## K2CdInRe3Se7 (R-3m), Se vacancy, in the growth that favours it most
ML-r2SCAN+rVV10 with HSE06 band edges results
remark: further charges may be stable
formation energy at the VBM for charge state -1: 3.14 eV

## TiIrCuGa2 (P4/nmm)
ML-r²SCAN results
solar absorptance α<sub>s</sub> (opaque): 41.9 %

## Sc<sub>3</sub>Al<sub>2</sub>Si<sub>10</sub>Ru<sub>3</sub>Pt<sub>3</sub> (P-3m1)
ML-r²SCAN results
DOS(E<sub>F</sub>): 0.235 per eV per atom

## Mn7Te30PtRhW7 (C2/m)
ML-r2SCAN+rVV10 results
bulk modulus: 30 GPa

## Sr<sub>2</sub>Au<sub>4</sub>ZnSn<sub>3</sub> (P-4m2)
ML-r²SCAN results
elastic constant C<sub>33</sub>: 100 GPa

## Mg<sub>11</sub>V<sub>4</sub>O<sub>21</sub> (Amm2)
ML-r2SCAN+U shifted to the HSE06 gap results
index of refraction along c at a wavelength of 589 nm: 1.95

## AgW(PO<sub>4</sub>)<sub>2</sub> (C2/m)
ML-r2SCAN+U shifted to the HSE06 gap results
long-wavelength birefringence: 0.077

## Nb2CrIn (Fm-3m)
ML-r²SCAN results
ε<sub>2</sub>^inter(3 eV): 22.7

## ScNb<sub>4</sub>S<sub>8</sub> (P6<sub>3</sub>/mmc)
ML-r²SCAN results
ε′(633 nm): 14.4

## V<sub>4</sub>Ni<sub>4</sub>Ge<sub>7</sub> (I4/mmm)
ML-r²SCAN results
phonon free energy at 1000 K: -350 meV atom⁻¹

## V2NiN (Cmcm)
ML-r²SCAN results
elastic constant C<sub>11</sub>: 424 GPa

## CrCoRh6 (P4/mmm)
ML-r²SCAN results
smallest principal value of unscreened ħω_p: 5.96 eV

## AlBiAsP (P1)
ML-r2SCAN+rVV10 results
elastic constant C<sub>33</sub>: 74 GPa

## Ag<sub>2</sub>ZnIn<sub>2</sub>S<sub>5</sub> (C222<sub>1</sub>)
ML-r2SCAN+rVV10 shifted to the HSE06 gap results
Abbe value: 10.0

## Cu<sub>2</sub>Be<sub>2</sub>GeO<sub>5</sub> (P2/c)
ML-HSE results
crystal density: 5.25 g/cm^3

## La<sub>7</sub>Si<sub>2</sub>Te (Ibam)
ML-r²SCAN results
ε<sub>2</sub>^inter(1.5 eV): 24.9